TiB on ZnS(110) by ML-DFT (r2SCAN) → specific interfacial energy 0.8 J/m²
AgMgLi2P5 in Cmcm by ML-DFT (r2SCAN) → ion-clamped dielectric constant 10
MnRuSi2 in P-6 by ML-DFT (r2SCAN) → resistivity ρ at 300 K 63 micro-ohm cm
In0.4375Al0.5625As0.25Sb0.75/AlSb0.9375As0.0625 heterojunction (substrate: GaSb(001)) by ML-HSE06 with spin–orbit coupling (remark: this method failed a lab check) → Ec(AlAs0.0625Sb0.9375) - Ec(In0.4375Al0.5625As0.25Sb0.75) 0.2 eV
SnRbYCl6 in P312 by ML-r²SCAN+rVV10 → effective mass of holes 10 m0
Bi2Ag2EuCs4I2Br12 in P-1 by ML-r²SCAN+rVV10 → rigidity modulus 8 GPa
NpBaK2O5 in Immm, (001)-oriented surface by ML-r²SCAN+rVV10 → surface energy σ 0.6 J/m²
Ta(100)/ML GeSe junction by ML-r²SCAN+rVV10 → unrelaxed work of adhesion 5.4 J/m²